| Compound | Symmetry | System | Method | Remark | Result |
|---|---|---|---|---|---|
| monoclinic C17H15CdAsO6 | C2/c | - | ML-r²SCAN+rVV10 | - | E_f -0.33 eV/atom |
| Zr2Si(101) on a LiI(110) substrate | - | - | ML-r²SCAN+rVV10 | this method failed a lab check | work of separation 0.82 J m⁻² |
| Ti4AsSe5 | C2/m | As and Ti on each other's sites, charge: 0 | ML-DFT (r2SCAN) | - | formation energy of a pair of neighbouring anti-site defects 3.85 eV |
| amorphous La47Sb23Se30 | - | - | ML-r²SCAN+rVV10 | a learned potential made the glass | volumetric mass density 6.07 g cm⁻³ |
| Yb2Ge2B2Ir3 | P-42m | - | ML-DFT (r2SCAN) | - | E_f -0.72 eV/atom |
| ZnSe0.875S0.125/Zn0.875Hg0.125Se heterojunction on GaAs(110) | - | - | ML-HSE06 with spin–orbit coupling | this method failed a lab check | conduction band offset ΔE_c (positive if lower in ZnS0.125Se0.875) -0.26 eV |
| amorphous K51Co37N9Na3 oxide | - | - | ML-r²SCAN+rVV10 | a learned potential made the glass | modulus of elasticity in tension 31.1 GPa |
| cubic AgMg2LiAs2 | F-43m | - | ML-r²SCANh | - | static ε_r 15.7 |